According to ML-r2SCAN+rVV10 with HSE06 band edges, Hf(0001)/MgSiN$_2$(010) has an electron injection barrier of 2.36 eV.
At the ML-r2SCAN+rVV10 with HSE06 band edges level, Co(0001)/LaOBr(001) shows an electron injection barrier of 1.42 eV.
At the ML-r2SCAN+rVV10 with HSE06 band edges level, Pd(111)/corundum-type Al$_2$O$_3$(11$\bar{2}$0) shows an electron injection barrier of 3.81 eV.
According to ML-r2SCAN+rVV10 with HSE06 band edges, Pd(111)/CaZrO$_3$(001) has an electron injection barrier of 2.52 eV.
According to ML-r2SCAN+rVV10 with HSE06 band edges, Na(110)/BaF$_2$(110) has an electron injection barrier of 1.76 eV.
At the ML-r2SCAN+rVV10 with HSE06 band edges level, Y(0001)/LiYF$_4$(112) shows an electron injection barrier of 2.58 eV.
According to ML-r2SCAN+rVV10 with HSE06 band edges, Ir(111)/diamond-type C(110) has an electron injection barrier of 4.13 eV.
According to ML-r2SCAN+rVV10 with HSE06 band edges, Zr(0001)/Ca-ended CaSnO$_3$(010) has an electron injection barrier of -0.02 eV.
At the ML-r2SCAN+rVV10 with HSE06 band edges level, Cr(110)/LaOCl(001) shows an electron injection barrier of 1.39 eV.
At the ML-r2SCAN+rVV10 with HSE06 band edges level, RuAl(110)/BaO(110) shows an electron injection barrier of 0.51 eV.
At the ML-r2SCAN+rVV10 with HSE06 band edges level, V(110)/TiO2-ended BaTiO$_3$(001) shows an electron injection barrier of -0.13 eV.
At the ML-r2SCAN+rVV10 with HSE06 band edges level, Ru(0001)/Y$_2$O$_3$(110) shows an electron injection barrier of 2.41 eV.
At the ML-r2SCAN+rVV10 with HSE06 band edges level, NiAl(110)/TiO2-ended BaTiO$_3$(001) shows an electron injection barrier of -0.04 eV.
According to ML-r2SCAN+rVV10 with HSE06 band edges, Rh(001)/Ca-ended CaZrO$_3$(010) has an electron injection barrier of 2.33 eV.
At the ML-r2SCAN+rVV10 with HSE06 band edges level, Pt(111)/SnO$_2$(101) shows an electron injection barrier of 0.47 eV.
At the ML-r2SCAN+rVV10 with HSE06 band edges level, Ti(0001) on WO3(010) (monoclinic tungsten trioxide structure) shows an electron injection barrier of -0.03 eV.